Estimated by a model fitted to DFT

ML-estimated HSE06 gives P on Hf's site next to interstitial Li in monoclinic HfO2 a binding energy (positive if they attract) (P_Hf(+1) + Li_i(+1) → P_Hf–Li_i(+2)) of 0.53 eV.